Estimated by a model fitted to DFT

α-GaN, complex of arsenic at a nitrogen site and a strontium atom occupying a gallium site | estimated HSE06 (remark: shallow levels aren't counted) | +1/0 level below the conduction band minimum 2.4 eV